Surrogate-model predictions for real and hypothetical materials (not first-principles results).

We ran an ML model of a dielectric-dependent hybrid with spin–orbit coupling on NaTa0.25Nb0.75O3/La0.5Bi0.5ScO3 on La0.5Bi0.5ScO3(001) (remark: this method failed a lab check) and found that its electron barrier from the first layer into the second is 1.13 eV.
We ran ML-DFT-r2SCAN on PdNi3Cr3 in P63/mmc and found that its plasma frequency is 2.18 eV.
We ran ML-DFT-HSE06 on KCsP2 in P212121 and found that its electronic permittivity is 5.23.
We ran ML-r2SCAN with HSE06 band edges on a ZrGa/GaSb(110) stack (remark: this method failed a lab check) and found that its electron barrier is 0.30 eV.
When BiTmTe3 in R-3m is calculated with ML-DFT-r2SCAN, the bulk modulus is 20.0 GPa.
When Fm-3m Co2FeGa(111) on Fm-3m Yb(110), lattice match 2 is calculated with ML-r2SCAN+rVV10 (remark: this method failed a lab check), the work of separation is 3.11 J/m².
When AcLaS4 in Cm is calculated with ML-DFT-r2SCAN, the static dielectric constant is 13.6.
We ran ML-r2SCAN+rVV10 on amorphous 60.4SiO2·29.7SrO·9.9Li2O (remark: a learned potential made the glass) and found that its Young's modulus is 64 GPa.
When the (11-20) facet of W9Pd10Fe3Al6Zr6 in R-3m is calculated with ML-DFT-r2SCAN, the surface energy is 2.35 J/m2.
When Cu3Sc5La2Ge10 in P63 is calculated with ML-DFT-r2SCAN, the shear modulus is 54 GPa.
When a-Si0.55B0.45O0.869N0.604 is calculated with ML-r2SCAN with HSE06's shift (remark: a learned potential made the glass; this method failed a lab check), the estimated Tauc gap is 5.20 eV.
We ran ML-DFT-r2SCAN on the (401) facet of Pd2MgCa8 in C2/m and found that its work function is 2.82 eV.